compound; symmetry; system; functional; remark; transition level ε(0/-1) measured from the VBM [eV]
monoclinic Sr6Sb2AsN; P21/c; vanadium substituting for Sb; ML-DD-RSH-CAM; further charges may be stable; 1.2